Machine-learning estimates, not calculations

Calculations on Sb on the C sublattice directly beside the Si vacancy in 4H-SiC with ML-HSE06 yield a binding energy (positive if they attract) (between neutral defects) of 5.98 eV.
With estimated HSE06, we obtain for one K atom in place of a host Hf atom and a single Cu interstitial on neighbouring sites in monoclinic HfO2 a binding energy (positive if they attract) (Fermi level at the conduction band's bottom) of 0.02 eV.